{"compound": "Na2ZnMgBr6", "space_group": "P21/c", "method": "ML-r2SCAN+U", "hole effective mass m_h* [m_e]": 2.67}
{"compound": "In4AsTe3", "space_group": "I4/mmm", "method": "ML-r2SCAN+rVV10", "free-carrier plasma frequency [eV]": 5.97}